Estimated by a model fitted to DFT

Crystal, Method, Remark, Interfacial work of separation [J/m²]
Pm-3m CoAl(111)/I4_1/amd TbPO4(100), ML-r2SCAN+rVV10, this method failed a lab check: work of separation, 1.31
Pnma NiSi(001)/I4_1/amd HfSiO4(110), ML-r2SCAN+rVV10, this method failed a lab check: work of separation, 1.02
Fm-3m Co(111)/I4/mcm CuAl2(211), ML-r2SCAN+rVV10, -, 3.57
Cu(001)/Mo2B(101), ML-r2SCAN+rVV10, "this method has passed no lab check, and failed one on pairs that react", 3.73
Fm-3m Al(100)/P4_2/ncm AuI(001), ML-r2SCAN+rVV10, this method failed a lab check: work of separation, 0.3
P42/nmc HgI2(001) on I4/mmm Sr4As2O(001), ML-r2SCAN+rVV10, -, 0.67
Pm-3m NiAl(110)/Fm-3m LuS(100), ML-r2SCAN+rVV10, -, 1.83
Pnma Sr3GeO(100)/Pnma GeS(001), ML-r2SCAN+rVV10, -, 1.4
Pnma Pd3B(110) on Pm-3m RuAl(100), ML-r2SCAN+rVV10, -, 4.45
Fm-3m AgBr(110)/Fm-3m CaO(100), ML-r2SCAN+rVV10, -, 0.65
Fm-3m Rh2P(111)/Cmcm BaZnOS(110), ML-r2SCAN+rVV10, this method failed a lab check: work of separation, 1.31
Pm-3m PdCu3(100)/Cmcm Pd3S(001), ML-r2SCAN+rVV10, -, 3.09
Pm-3m CuAu3(110) on C2/m Ni3Sn4(20-1), ML-r2SCAN+rVV10, -, 2.18
P6_3/mmc MnBi(10-10)/P2_1/c Co2Al9(001), ML-r2SCAN+rVV10, -, 1.65
Pnma HfSi(001)/Fm-3m Rh(100), ML-r2SCAN+rVV10, -, 4.85
Fm-3m Rb2TeCl6(111)/P4_2/nmc ZrO2(101), ML-r2SCAN+rVV10, -, 0.45